Machine-learning estimates, not calculations

1. P213 PdGa(100) on P41212 Ti5Si4(001): ML-predicted r2SCAN+rVV10 work of separation W_sep 3.09 J/m2
2. LaRu2(110) (Fd-3m)/BaSb2O6(10-11) (P-31m) stack: ML-predicted r2SCAN+rVV10 (remark: this method failed a lab check: work of separation) work of separation W_sep 2.48 J/m2
3. Cd(10-10) (P63/mmc)/NiSi(011) (Pnma) stack: ML-predicted r2SCAN+rVV10 work of separation W_sep 1.86 J/m2
4. interface between Sr(111) and Ti-terminated tetragonal perovskite-structured PbTiO3(100): ML-predicted r2SCAN+rVV10 (remark: this method failed a lab check: a work of adhesion's change between two substrates) work of separation W_sep 2.31 J/m2
5. Mo(110) (Im-3m)/W5Si3(100) (I4/mcm) stack: ML-predicted r2SCAN+rVV10 work of separation W_sep 3.54 J/m2
6. Dy2O2Te(101) (I4/mmm)/Bi2O2Te(101) (I4/mmm) stack: ML-predicted r2SCAN+rVV10 work of separation W_sep 1.39 J/m2
7. Fm-3m TaN(100) on Fm-3m PbS(100): ML-predicted r2SCAN+rVV10 (remark: this method failed a lab check: work of separation) work of separation W_sep 1.58 J/m2
8. ScB12(110) (Fm-3m)/Cr(110) (Im-3m) stack: ML-predicted r2SCAN+rVV10 work of separation W_sep 5.41 J/m2
9. Nb3Al2C(100) (P4132)/Na3OCl(100) (Pm-3m) stack: ML-predicted r2SCAN+rVV10 (remark: this method failed a lab check: work of separation) work of separation W_sep 1.87 J/m2
10. Fd-3m LaPt2(110) on Pnma LaGaO3(100): ML-predicted r2SCAN+rVV10 (remark: this method failed a lab check: work of separation) work of separation W_sep 2.15 J/m2
11. PtSi(100) (Pnma)/YSi2(11-20) (P6/mmm) stack: ML-predicted r2SCAN+rVV10 work of separation W_sep 2.11 J/m2
12. ZrIr3(111) (Pm-3m)/BaMoO3(100) (Pm-3m) stack: ML-predicted r2SCAN+rVV10 work of separation W_sep 2.61 J/m2
13. Pd2Si(10-10) (P-62m)/OsAl2(001) (I4/mmm) stack: ML-predicted r2SCAN+rVV10 (remark: this method failed a lab check: work of separation) work of separation W_sep 3.47 J/m2
14. RuO2(101) (P42/mnm)/MoTe2(0001) (P63/mmc) stack: ML-predicted r2SCAN+rVV10 (remark: this method failed a lab check: work of separation) work of separation W_sep 0.4 J/m2
15. La(0001) (P63/mmc)/ScPt(110) (Pm-3m) stack: ML-predicted r2SCAN+rVV10 work of separation W_sep 2.11 J/m2
16. 6H SiC(0001)A on P-3m1 ZrS2(0001): ML-predicted r2SCAN+rVV10 work of separation W_sep 0.91 J/m2
17. Tl(10-11) (P63/mmc)/YbIn(110) (Pm-3m) stack: ML-predicted r2SCAN+rVV10 work of separation W_sep 1.26 J/m2
18. SrTiO3(110) (Pm-3m)/BaSiN2(010) (Cmce) stack: ML-predicted r2SCAN+rVV10 work of separation W_sep 0.6 J/m2
19. Al(110) (Fm-3m)/Y2BiO2(001) (I4/mmm) stack: ML-predicted r2SCAN+rVV10 work of separation W_sep 2.02 J/m2
20. Tb(10-10) (P63/mmc)/WN(10-12) (P-6m2) stack: ML-predicted r2SCAN+rVV10 work of separation W_sep 4.29 J/m2
21. PtSn(10-11) (P63/mmc)/AlB2(10-12) (P6/mmm) stack: ML-predicted r2SCAN+rVV10 work of separation W_sep 2.78 J/m2
22. Y4C5(100) (Pbam)/InSiTe3(0001) (P-31m) stack: ML-predicted r2SCAN+rVV10 (remark: this method failed a lab check: work of separation) work of separation W_sep 1.16 J/m2
23. P4/mbm Nb3Si2(110) on Fd-3m Ge(110): ML-predicted r2SCAN+rVV10 (remark: this method failed a lab check: work of separation) work of separation W_sep 3.35 J/m2
24. YIr2(100) (Fd-3m)/MoSi2(001) (I4/mmm) stack: ML-predicted r2SCAN+rVV10 work of separation W_sep 4.09 J/m2
25. I41md TaP(001) on I41md NbAs(101): ML-predicted r2SCAN+rVV10 work of separation W_sep 4.21 J/m2
26. MoTe2(0001) (P63/mmc)/KAuO2(001) (Pmmm) stack: ML-predicted r2SCAN+rVV10 work of separation W_sep 0.22 J/m2
27. Ti3Se4(10-10) (P63/m)/V3Ge(100) (Pm-3n) stack: ML-predicted r2SCAN+rVV10 work of separation W_sep 2.43 J/m2
28. interface between Ru(0001) and K2NiF4-structured Sr2TiO4(001): ML-predicted r2SCAN+rVV10 (remark: this method failed a lab check: a work of adhesion's change between two substrates) work of separation W_sep 1.01 J/m2
29. ZrB12(111) (Fm-3m)/Na3Sb(0001) (P63/mmc) stack: ML-predicted r2SCAN+rVV10 (remark: this method failed a lab check: work of separation) work of separation W_sep 1.21 J/m2
30. Sr2TiO4(110) (I4/mmm)/NbBO4(100) (I41/amd) stack: ML-predicted r2SCAN+rVV10 work of separation W_sep 1.85 J/m2
31. Co2MnGe(111) (Fm-3m)/SnO2(110) (P42/mnm) stack: ML-predicted r2SCAN+rVV10 (remark: this method failed a lab check: work of separation) work of separation W_sep 1.95 J/m2
32. Fm-3m YSe(100) on I4/mmm La2O2Te(102): ML-predicted r2SCAN+rVV10 (remark: this method failed a lab check: work of separation) work of separation W_sep 0.9 J/m2